Learned estimates of DFT results for known or invented materials (not simulated directly):

Calculations on Bi₄B₆O₁₅ (R3) with ML-r2SCAN (remark: without LO-TO splitting) yield a highest Γ-point phonon frequency of 1370 cm-1.
Calculations on Sn₈Ag₃Ni₃Fe₂Ga₄ (P4/mmm) with ML-r2SCAN yield an ω_p of 3.4 eV.
With ML-r2SCAN, we obtain for Ti4PdAg (P4/mmm) an ω_p of 3.6 eV.
With ML-HSE06 with spin–orbit coupling, we obtain for Al0.9375Ga0.0625As0.625P0.375/Zn0.9375Mg0.0625S0.3125Se0.6875 on GaAs(001) (remark: this method failed a lab check) a VBM of Al₀.₉₃₇₅Ga₀.₀₆₂₅As₀.₆₂₅P₀.₃₇₅ relative to Zn₀.₉₃₇₅Mg₀.₀₆₂₅S₀.₃₁₂₅Se₀.₆₈₇₅ of 0.5 eV.
With ML-r2SCAN, we obtain for the (010) face of Al₆V (Cmcm) an electron work function of 4.2 eV.
With ML-r²SCAN+rVV10, we obtain for non-crystalline Al₂O₃–TiO₂–Ta₂O₅–SiO₂ (36 mol% Al₂O₃, 39.7 mol% TiO₂, 11 mol% Ta₂O₅, 13.2 mol% SiO₂) (remark: a learned potential made the glass) a formation energy of -3.2 eV atom⁻¹.
With ML-r2SCAN, we obtain for Pd₃Ni₇GaNb₄ (P6₃/mmc) a shear modulus μ of 86 GPa.
With ML-r²SCAN+rVV10, we obtain for Pt₂Ge₃ (100) on SrMg₂As₂ (0001) (remark: this method failed a lab check) a work of separation (WoS) of 1.5 J/m².
With ML-r²SCAN with HSE06's shift, we obtain for non-crystalline Ge₁₂As₁₆Se₄₅S₂₇ (at.%) (remark: a learned potential made the glass; this method failed a lab check) an estimated band gap energy by the Tauc method of 1.9 eV.
Calculations on the (20-21) surface of Sm2NiB3 (P6/mmm) with ML-r2SCAN yield an electron work function of 3.0 eV.
Calculations on an antimony vacancy defect in BiAl₂InSb₂ (P4̄m2) with ML-HSE06 (remark: further charges may be stable) yield a (+/0) defect level above the top of the valence band of 0.4 eV.
With ML-r²SCAN with HSE06 band edges, we obtain for a vanadium vacancy defect in V₂ZnO₆ (Pbcn) (in the growth that favours it most) (remark: further charges may be stable) a defect formation energy with E_F halfway between the VBM and CBM of 5.8 eV.